Machine-learned estimates follow: all values approximate what the named method would give, and none is a calculation or measurement. Some random noise has been added.

Surrogate HSE06 predicts the pair binding energy for Si (Fd-3m) with the Zn-on-Si substitution sitting right next to a substitutional Nb atom (remark: all defects neutral) to be about 1.4 eV.
Note on the vacancy-dopant cluster BeBiV in Si: total binding energy (neutral cluster relative to all its separate neutral parts, positive if bound) with surrogate HSE06 is 3.9 eV.
What does surrogate HSE06 give for the binding energy (neutral pair relative to its separate neutral parts, positive if bound) of the Ta_Si substitutional defect adjacent to one Ru atom in place of a host Si atom in silicon? 2.2 eV.
Surrogate HSE06 puts the binding energy (drop in energy from two distant neutral defects to one neutral pair) for the first-neighbour pair formed by Sn at a site normally held by Si and Sc occupying one Ge site in SiGe, ordered as zinc blende (the real alloy is random) at 0.9 eV.
The surrogate HSE06 number for the capture energy (drop in energy on adding one neutral interstitial to the neutral cluster) of a single Ag interstitial held at a vacancy decorated with three Si on adjacent substitutional sites in germanium is 3.7 eV.
For a complex of the B_i defect and one S atom in an interstitial position at nearest-neighbour separation in silicon (remark: all defects neutral), surrogate HSE06 gives the defect-defect binding energy as 2.1 eV.
In this work, the neutral-pair binding energy for a defect pair in SiGe (F-43m) with substitutional Se on the Si site next to Al occupying one Si site at the surrogate HSE06 level is 1.30 eV.
We report the surrogate HSE06 total binding energy (fully separated minus clustered, neutral charge states throughout) for a vacancy with one C and one Te on neighbouring lattice sites in silicon as about 3.51 eV.
If you need the total binding energy (fully separated minus clustered, neutral charge states throughout) for the B3SbV cluster in Ge (Fd-3m), surrogate HSE06 gives 1.87 eV.
Note that the surrogate HSE06 sequential binding energy (energy with which the preformed neutral cluster holds one further neutral interstitial) for germanium containing interstitial S attached to a vacancy with four B on neighbouring lattice sites is 4.53 eV.
Applied to Si containing the Mn interstitial attached to a vacant site bordered by two Al in substitutional positions, surrogate HSE06 gives the capture energy (drop in energy on adding one neutral interstitial to the neutral cluster) as 2.7 eV.
Within surrogate HSE06, the incremental binding energy (separate cluster and interstitial minus the combined complex, all neutral) for the complex formed when interstitial Li joins a vacancy with three S on neighbouring lattice sites in germanium comes to 1.8 eV.
For the pair stabilization energy (energy saved by combining two neutral defects into a neutral complex) for a complex of one O atom in an interstitial position and one Mn atom in place of a host Ge atom at nearest-neighbour separation in Ge (Fd-3m), the surrogate HSE06 value is about 0.9 eV.
For reference, the surrogate HSE06 incremental binding energy (separate cluster and interstitial minus the combined complex, all neutral) for one Ru atom in an interstitial position attached to the vacancy-centred AsV cluster in Ge is 3.87 eV.
The surrogate HSE06 result for the pair binding strength (energy by which the neutral pair lies below its separate neutral constituents) of substitutional As on the Ge site as a nearest neighbour of an extra Al atom between lattice sites in Ge is 0.3 eV.
The binding energy (neutral pair relative to its separate neutral parts, positive if bound) that surrogate HSE06 assigns to a single Pt interstitial paired with Hf on the Si sublattice at nearest-neighbour distance in SiGe, ordered as zinc blende (the real alloy is random) is 2.0 eV.
According to surrogate HSE06, the association energy (energy released on pairing, with all species neutral) for a single Nb interstitial in the first coordination shell of the vanadium interstitial in Si (Fd-3m) equals 0.7 eV.
For the complex formed when an interstitial Ru atom joins a vacancy with two Zn on neighbouring lattice sites in silicon, surrogate HSE06 gives the capture energy (drop in energy on adding one neutral interstitial to the neutral cluster) as about 2.75 eV.
